A fitted model's guesses for real and hypothetical materials.

Ba5Tm8Mg4O21 (Pm, No. 6) by ML-r2SCAN meta-GGA => static dielectric constant κ 19.3
Al6Te3Se2O4 (P-42m, No. 111) by ML-r2SCAN and r2SCAN+rVV10 => static dielectric constant κ 8.7
Mg2Sn(CN2)N2 (P-3m1, No. 164) by ML-r2SCAN meta-GGA => static dielectric constant κ 14.8
Sn3O4 (P42/mbc) by ML-r2SCAN meta-GGA => static dielectric constant κ 12.4
Mg8Ga4TiO16 (P-1) by ML-r2SCAN meta-GGA => static dielectric constant κ 13.1
BaLiSi2B3S10 (Imma, No. 74) by ML-r2SCAN meta-GGA => static dielectric constant κ 7.3
GdB2O4(OH) (P2_1/c, No. 14) by ML-r2SCAN0 => static dielectric constant κ 9.3
Ca6AlN5 (P6_3/mcm, No. 193) by ML-r2SCAN meta-GGA => static dielectric constant κ 13.4
K2Ba2Sr8CuTe12 (P3, No. 143) by ML-r2SCAN and r2SCAN+rVV10 => static dielectric constant κ 12.6
C4Cl6NiO6 (P2_1/c, No. 14) by ML-r2SCAN+U+rVV10 and HSE06 => static dielectric constant κ 3.91
MnSn(PO4)2 (P2_1/m, No. 11) by ML-r2SCAN+U and HSE06 => static dielectric constant κ 7.0
Ca2MgMoO6 (R3, No. 146) by ML-r2SCAN meta-GGA => static dielectric constant κ 20.0
Ra2SrF6 (Immm, No. 71) by ML-HSE06 hybrid DFT => static dielectric constant κ 7.9
Ba2VO4 (P21/c) by ML-PBEsol+U => static dielectric constant κ 19.3
C3ZrO8 (P-43m, No. 215) by ML-DFT (PBEsol) => static dielectric constant κ 8.4
AlTa3N6 (P-4m2, No. 115) by ML-r2SCAN and r2SCAN+rVV10 => static dielectric constant κ 61.7
Y3CoO6 (R-3, No. 148) by ML-r2SCAN, with HSE06's ε∞ => static dielectric constant κ 11.9
Na3GaSi2O7 (P6_3/mmc, No. 194) by ML-r2SCAN meta-GGA => static dielectric constant κ 7.5
Nb(NH3)3F5 (P2_1/c, No. 14) by ML-r2SCAN and r2SCAN+rVV10 => static dielectric constant κ 5.43
CaHAt (P4/mmm, No. 123) by ML-r2SCAN and r2SCAN+rVV10 => static dielectric constant κ 10.0
tetragonal LiLuF4 by ML-r2SCAN meta-GGA => static dielectric constant κ 7.7
CaAl2GeS6 (P1, No. 1) by ML-r2SCAN meta-GGA => static dielectric constant κ 9.8
ZnGa4S7 (P-3m1, No. 164) by ML-r2SCAN and HSE06 => static dielectric constant κ 11.3
Hg5Ni2F12 (C2/m, No. 12) by ML-r2SCAN+U and HSE06 => static dielectric constant κ 8.9
double perovskite Ba2InNbO6 by ML-r2SCANh => static dielectric constant κ 29.3
AgSrP3O9 (P-1, No. 2) by ML-r2SCAN meta-GGA => static dielectric constant κ 6.9
Y2Tl8Si2GeSe12 (P21/m) by ML-r2SCAN+rVV10 => static dielectric constant κ 24.5
Rb3Cr2Cl9 (P6_3/mmc, No. 194) by ML-r2SCAN+U+rVV10 and HSE06 => static dielectric constant κ 5.61
InGa4Cu2Rh3S13 (Pnma, No. 62) by ML-r2SCAN and r2SCAN+rVV10 => static dielectric constant κ 12.9
Ba2ThNiO6 (P42/m) by ML-r2SCAN meta-GGA => static dielectric constant κ 26.1
Er2(N2O4)(HVO3)2·4H2O (P-1, No. 2) by ML-r2SCAN meta-GGA => static dielectric constant κ 7.5
AcHCl2 (P2_1/m, No. 11) by ML-r2SCAN meta-GGA => static dielectric constant κ 8.6